Estimates, from a fitted model

Columns: ML-estimated Debye θ [K]; ML-estimated enthalpy of formation [eV/atom]; ML-estimated shear modulus [GPa]
Sn8Co17Cr17Cu8Fe17Ni33: 400 -0.09 76
AuLa₅Si₃: 220 -0.75 29
BCoPdRh: 350 -0.25 74
SrGeOsRu: 250 -0.28 51
IrLaSn₂: 220 -0.75 35
Ca₀.₂Gd₀.₈: 160 -0.03 16
O₉Sr₃Ta₂Zn: 360 -3.14 64
Sc0.2Cr0.8AgSe2: 190 -0.65 24